## Ca<sub>2</sub>ZrS<sub>4</sub> in P-1, no. 2
ML-r2SCAN+rVV10 results
estimated least direct gap: 1.65 eV

## Lu3BiMnO6 in P21/c
ML-r2SCAN+U results
estimated least direct gap: 1.27 eV

## CdGa<sub>2</sub>S<sub>4</sub> (cadmium thiogallate) in P-3m1, no. 164
ML-r2SCAN+rVV10 results
estimated least direct gap: 1.05 eV

## K<sub>3</sub>Ni<sub>2</sub>IO<sub>9</sub> in P6<sub>3</sub>/mmc, no. 194
ML-HSE06 results
estimated least direct gap: 3.53 eV

## AgLiI<sub>2</sub> in I-42d, no. 122
ML-HSE06+D3 results
estimated least direct gap: 3.86 eV

## AgBiCu<sub>23</sub>As<sub>7</sub>S<sub>32</sub> in Cm, no. 8
ML-r2SCAN results
estimated least direct gap: 0.41 eV

## CsSc(NH<sub>2</sub>)<sub>4</sub> in P4/n, no. 85
ML-HSE06 results
estimated least direct gap: 4.85 eV

## CrPS<sub>3</sub> in C2/m, no. 12
ML-HSE06 results
estimated least direct gap: 1.55 eV

## Cs2UCl6 in P42/mnm
ML-r2SCAN+U results
estimated least direct gap: 1.90 eV

## KHoSiS<sub>4</sub> in P2<sub>1</sub>, no. 4
ML-r2SCAN results
remark: 4f levels left out
estimated least direct gap: 3.30 eV

## RbLiTeAs<sub>2</sub> in C2/m, no. 12
ML-r2SCAN+rVV10 results
estimated least direct gap: 1.01 eV

## N<sub>21</sub>H<sub>14</sub>O<sub>2</sub>Se in P2/m, no. 10
ML-r2SCAN+rVV10 results
estimated least direct gap: 1.89 eV

## Li<sub>3</sub>Ni<sub>2</sub>SbO<sub>6</sub> in C2/m, no. 12
ML-r2SCAN+U results
estimated least direct gap: 3.73 eV

## Ba<sub>6</sub>Zn<sub>6</sub>ZrS<sub>14</sub> in I4/mcm, no. 140
ML-HSE06 results
estimated least direct gap: 2.72 eV

## Li7O2BrF2 in I4/mmm
ML-HSE06 results
estimated least direct gap: 6.25 eV

## CaHf2O2N2 in R-3m
ML-HSE06 results
estimated least direct gap: 3.70 eV

## C34F30N4O12 in P-1
ML-r2SCAN+rVV10 results
estimated least direct gap: 1.85 eV

## MnSiAs2S6 in P21/c
ML-r2SCAN results
estimated least direct gap: 1.81 eV

## Ga<sub>2</sub>As<sub>3</sub>O<sub>9</sub>F<sub>3</sub> in P6<sub>3</sub>/m, no. 176
ML-r2SCAN results
estimated least direct gap: 4.16 eV

## NaPuCrO<sub>4</sub>(SeO<sub>4</sub>) in I-4, no. 82
ML-r2SCAN results
estimated least direct gap: 0.59 eV

## NaLiLa<sub>2</sub>Mo<sub>4</sub>O<sub>16</sub> in C2/c, no. 15
ML-r2SCAN results
estimated least direct gap: 3.95 eV

## Sr<sub>3</sub>La<sub>2</sub>Sb<sub>4</sub> in P4<sub>1</sub>, no. 76
ML-r2SCAN results
estimated least direct gap: 0.82 eV

## Bi<sub>2</sub>Ti<sub>3</sub>O<sub>9</sub> in P3c1, no. 158
ML-r2SCANh results
estimated least direct gap: 3.73 eV

## ThTa<sub>3</sub>(PO<sub>4</sub>)<sub>6</sub> in R3, no. 146
ML-HSE06 results
estimated least direct gap: 4.63 eV

## Li<sub>2</sub>PdRhF<sub>8</sub> in Cmmm, no. 65
ML-HSE06 results
estimated least direct gap: 2.03 eV

## K2B2Se3O10 in Pnma
ML-HSE06 results
estimated least direct gap: 5.72 eV

## BaAg<sub>2</sub>Ge<sub>3</sub>As<sub>2</sub>Se<sub>5</sub> in P2/c, no. 13
ML-r2SCAN+rVV10 results
estimated least direct gap: 0.78 eV

## MgIn<sub>2</sub>SiN<sub>4</sub> in P4<sub>2</sub>/nnm, no. 134
ML-r2SCAN results
estimated least direct gap: 1.37 eV

## Rb4TeO5 in I4
ML-r2SCAN+rVV10 results
estimated least direct gap: 2.25 eV

## Na<sub>5</sub>VO<sub>6</sub> in P4/mmm, no. 123
ML-HSE06 results
estimated least direct gap: 2.82 eV

## Rb<sub>3</sub>Ti<sub>2</sub>NbSe<sub>6</sub>S<sub>3</sub> in P2<sub>1</sub>, no. 4
ML-HSE06 results
estimated least direct gap: 1.62 eV

## CsCu2CrCl8 in P-1
ML-HSE06 results
estimated least direct gap: 2.63 eV